Approximate values from a learned model for materials that may not exist (not calculations).

ML-r²SCAN run on In2P2O7 (P21/c) finished: birefringence Δn = 0.033
ML-HSE06 run on YScO3 (yttrium orthoscandate) (Imma) finished: birefringence Δn = 0.072
ML-HSE06 run on BaPtTeO6 (P312) finished: birefringence Δn = 0.347
ML-r²SCAN run on CaMgPO3N (Pnma) finished: birefringence Δn = 0.049
ML-HSE06 run on AlGeO3 (P-31m) finished: birefringence Δn = 0.072
ML-HSE06 run on Ca2Mg2TeO3 (Pmm2) finished: birefringence Δn = 0.106
ML-HSE06 run on SrZnTi2O6 (P-1) finished: birefringence Δn = 0.137
ML-r2SCAN, of the electrons alone, at long wavelengths run on YCu3S3 (R-3) finished: birefringence Δn = 0.190
ML-HSE06 run on Sr3BN3 (P4/mmm) finished: birefringence Δn = 0.377
ML-HSE06 run on LiTa3Cu3Si6H18O32 (P21) finished: birefringence Δn = 0.053
ML-r2SCANh, of the electrons alone, at long wavelengths run on RaGeO3 (P63/mmc) finished: birefringence Δn = 0.067
ML-r²SCAN run on RaGd2O4 (Cmcm) finished: birefringence Δn = 0.053
ML-PBE0, of the electrons alone, at long wavelengths run on CaSnO3 (Cmcm) finished: birefringence Δn = 0.075
ML-HSE06 run on CaSrMn2O6 (P63/mmc) finished: birefringence Δn = 0.220
ML-HSE06 run on Ca3Cu3(PO4)4 (P21/c) finished: birefringence Δn = 0.055
ML-HSE06 run on YB7P8Se32 (I222) finished: birefringence Δn = 0.235
ML-HSE06 run on C16H12N2 (Cm) finished: birefringence Δn = 0.332
ML-r2SCANh, of the electrons alone, at long wavelengths run on CaSc2O4 (calcium scandium oxide) (P21/c) finished: birefringence Δn = 0.052
ML-HSE06 run on Sb12CrO33 (C2) finished: birefringence Δn = 0.055
ML-HSE06 run on K8Cr3WF24 (Fm-3m) finished: birefringence Δn = 0.000
ML-r2SCAN and r2SCAN+rVV10 run on Na2TeBr6 (Fm-3m) finished: birefringence Δn = 0.000
ML-PBEsol+U, of the electrons alone, at long wavelengths run on C16H11FO4 (Pc) finished: birefringence Δn = 0.440
ML-HSE06 run on Mn2CrCoSb4O14 (Cmcm) finished: birefringence Δn = 0.078
ML-PBE0, of the electrons alone, at long wavelengths run on Cs2TlAsF6 (Fm-3m) finished: birefringence Δn = 0.000
ML-HSE06 run on Na2CaH4 (I4/mmm) finished: birefringence Δn = 0.013
ML-r²SCAN run on In3AsSe6 (P-1) finished: birefringence Δn = 0.387
ML-HSE06 run on HgBeSe2 (I-42d) finished: birefringence Δn = 0.130
ML-HSE06, of the electrons alone, at long wavelengths run on Mg2Ta2O7 (Cmcm) finished: birefringence Δn = 0.059
ML-HSE06 run on LaY9Sc2Te3O27 (P63) finished: birefringence Δn = 0.020
ML-r2SCAN and r2SCAN+rVV10 run on KRb7Zn4I16 (Pmm2) finished: birefringence Δn = 0.017
ML-r²SCAN run on YTa3N6 (P21/m) finished: birefringence Δn = 0.316
ML-HSE06 run on perovskite lanthanum tungsten nitride finished: birefringence Δn = 0.409